Properties predicted by machine learning for known or invented materials (not first-principles results).

Calculations on Ba5Sb2Te2 (#123) with ML-r²SCAN+rVV10 yield a max. phonon frequency of 145 1/cm.
With ML-r²SCAN+rVV10, we obtain for K5CuAg4Cl10 (Fmmm) a max. phonon frequency of 249 1/cm.
With ML-DFT (r2SCAN), we obtain for Ba6ZrSe4O4 (P21) a max. phonon frequency of 600 1/cm.
Calculations on potassium nitrate (#161) with ML-DFT (r2SCAN) yield a max. phonon frequency of 1481 1/cm.
With ML-r²SCAN+rVV10, we obtain for C18H14AuCl2PS (#2) a max. phonon frequency of 3171 1/cm.
With ML-r²SCAN+rVV10, we obtain for SnBrI (Pnma) a max. phonon frequency of 171 1/cm.
Calculations on Sr3BeSe2S2 (#15) with ML-r²SCAN+rVV10 yield a max. phonon frequency of 550 1/cm.
Calculations on SrPrAlO4 (I4mm) with ML-DFT (r2SCAN) yield a max. phonon frequency of 763 1/cm.
With ML-r²SCAN+U, we obtain for BaSrCo2F8 (#2) a max. phonon frequency of 503 1/cm.
Calculations on KRbSrCaH6 (#1) with ML-DFT (r2SCAN) yield a max. phonon frequency of 1183 1/cm.
With ML-DFT (r2SCAN), we obtain for Ba2InO3F (#129) a max. phonon frequency of 667 1/cm.
With ML-DFT (r2SCAN), we obtain for NaCrP2S7 (#5) a max. phonon frequency of 625 1/cm.
With ML-r²SCAN+rVV10, we obtain for La14AlCu2Se11 (Cmcm) a max. phonon frequency of 230 1/cm.
With ML-DFT (r2SCAN), we obtain for CaRhGa (#62) a max. phonon frequency of 235 1/cm.
Calculations on AgCuFeF6 (#163) with ML-r²SCAN+U yield a max. phonon frequency of 537 1/cm.
Calculations on Ba3P2O8 (P-6m2) with ML-DFT (r2SCAN) yield a max. phonon frequency of 1121 1/cm.
With ML-r²SCAN+rVV10, we obtain for PdZrSe4 (#12) a max. phonon frequency of 254 1/cm.
With ML-r²SCAN+rVV10, we obtain for Ca3Te2S (C2/c) a max. phonon frequency of 285 1/cm.
With ML-DFT (r2SCAN), we obtain for La2O2(O2) (#12) a max. phonon frequency of 864 1/cm.
Calculations on Rb3Ba2Ca3H13 (#139) with ML-DFT (r2SCAN) yield a max. phonon frequency of 1215 1/cm.
With ML-DFT (r2SCAN), we obtain for strontium uranate (#13) a max. phonon frequency of 778 1/cm.
With ML-r²SCAN+U, we obtain for manganese metasilicate clinopyroxene a max. phonon frequency of 1126 1/cm.
Calculations on orthorhombic perovskite neodymium scandate with ML-DFT (r2SCAN) yield a max. phonon frequency of 685 1/cm.
Calculations on PuCl4 (Cmmm) with ML-r²SCAN+rVV10 yield a max. phonon frequency of 328 1/cm.